According to ML-r²SCAN, amorphous Sr55Si29V16 oxynitride with 15% N (remark: a learned potential made the glass) has an estimated E_gap (incl. tail states) of 2.78 eV. According to ML-r²SCAN+rVV10 with HSE06 band edges, Cd(0001) on Li2O(111) (antifluorite structure) has a φBn of 4.73 eV. At the ML-r²SCAN with HSE06's shift level, Hf0.78Te0.22O2 glass (remark: a learned potential made the glass; this method failed a lab check) shows an estimated optical gap E_opt from Tauc extrapolation of 4.21 eV. According to ML-r²SCAN, IrTlO3 (R3m, No. 160) has a shear elastic modulus of 72 GPa. At the ML-RPBE level, a (010)-oriented surface of Ca2La2O5 (Cc, No. 9) shows a H adsorption energy (RPBE) of 0.29 eV. According to ML-HSE06+SOC, the InGaN (In fraction 0.125)/AlN heterojunction on a (0001) GaN substrate (remark: this method failed a lab check) has a valence-band edge of In0.125Ga0.875N above that of AlN of 0.68 eV. According to ML-r²SCAN, a (301)-oriented surface of MoScGe (I4/mmm, No. 139) has a work function φ of 3.94 eV. According to ML-r²SCAN+rVV10 with HSE06 band edges, Rb2TeCl6(111) (Fm-3m) on top of MoTe2(0001) (P63/mmc) has a valence-band edge of Rb2TeCl6 above that of MoTe2 of -1.54 eV.